Machine-learning estimates, not calculations

Pm-3m Cu3Au(100) on P4/mmm NbIr(100) by surrogate r²SCAN+rVV10 -> work per unit area to separate the interface into two free surfaces 3.82 J/m2
indium(110)/LiTl(100) interface by surrogate r²SCAN+rVV10 -> work per unit area to separate the interface into two free surfaces 1.34 J/m2